* (10$\bar{1}$4)-oriented Ba$_3$Dy(BO$_3$)$_3$ surface [R$\bar{3}$, No. 148]: ML-r2SCAN meta-GGA (remark: 4f levels left out) predicted gap at face 3.5 eV
* (10$\bar{1}$)-oriented K$_2$MnP$_2$S$_6$ surface [P2$_1$/c, No. 14]: ML-r²SCAN+rVV10 predicted gap at face 2.1 eV
* (010)-oriented Ga$_3$AsSe$_2$S surface [Pmn2$_1$, No. 31]: ML-r²SCAN+rVV10 predicted gap at face 1.1 eV
* (11$\bar{2}$6)-oriented PbSnN$_2$ surface [R$\bar{3}$m, No. 166]: ML-r2SCAN meta-GGA predicted gap at face 0.6 eV
* (11$\bar{1}$)-oriented Ba(SThN)$_2$ surface [C2/c, No. 15]: ML-r2SCAN meta-GGA predicted gap at face 2.1 eV
* SrRh2O4 [Fd-3m], (110) surface: ML-r2SCAN meta-GGA predicted gap at face 0.0 eV
* (001)-oriented Al$_2$XeF$_{10}$ surface [P$\bar{1}$, No. 2]: ML-r²SCAN+U+rVV10 predicted gap at face 3.0 eV
* (130)-oriented ZnTa$_2$N$_4$ surface [Cmcm, No. 63]: ML-r2SCAN meta-GGA predicted gap at face 0.8 eV
* (011)-oriented BaNb$_3$(VO$_4$)$_3$ surface [Imma, No. 74]: ML-r2SCAN meta-GGA predicted gap at face 0.2 eV
* (101)-oriented CsLi$_2$BS$_3$ surface [Pnma, No. 62]: ML-r²SCAN+rVV10 predicted gap at face 2.9 eV
* (100)-oriented GeMnO$_4$ surface [I4$_1$md, No. 109]: ML-r²SCAN+U predicted gap at face 0.6 eV
* Sr5Gd2TeSe2O5 [P4/nmm], (001) surface: ML-r²SCAN+rVV10 predicted gap at face 1.9 eV
* (110)-oriented C$_{11}$H$_{10}$Cl$_2$N$_4$OZn surface [Fdd2, No. 43]: ML-r²SCAN+rVV10 predicted gap at face 3.3 eV
* (112)-oriented BaBi$_2$Fe$_2$O$_7$ surface [I4/mmm, No. 139]: ML-r2SCAN meta-GGA predicted gap at face 1.7 eV
* CuNbO3Cl [C2/m], (10-1) surface: ML-r2SCAN meta-GGA predicted gap at face 1.0 eV
* Ca2GeO4 [Pbam], (010) surface: ML-r2SCAN meta-GGA predicted gap at face 3.3 eV
* (100)-oriented K$_2$CaO$_4$ surface [Pnma, No. 62]: ML-r2SCAN meta-GGA predicted gap at face 2.1 eV
* (010)-oriented FeCr$_2$TeO$_8$ surface [Cmmm, No. 65]: ML-r²SCAN+U predicted gap at face 1.1 eV
* (10$\bar{1}$1)-oriented CaZrN$_2$ surface [R$\bar{3}$m, No. 166]: ML-r2SCAN meta-GGA predicted gap at face 0.8 eV
* SrBr$_2$ (strontium dibromide) [Fm$\bar{3}$m, No. 225], (110) surface plane: ML-r2SCAN meta-GGA predicted gap at face 5.0 eV
* (10$\bar{1}$1)-oriented In$_2$AcAs$_3$O$_{12}$ surface [P6$_3$/m, No. 176]: ML-r2SCAN meta-GGA predicted gap at face 2.6 eV
* Ni2P2O7 [C2/m], (001) surface: ML-r²SCAN+U predicted gap at face 3.0 eV
* (0001)-oriented AgTaSO$_6$ surface [P312, No. 149]: ML-r2SCAN meta-GGA predicted gap at face 1.7 eV
* BaTe [Pnma], (100) surface: ML-r²SCAN+rVV10 predicted gap at face 1.7 eV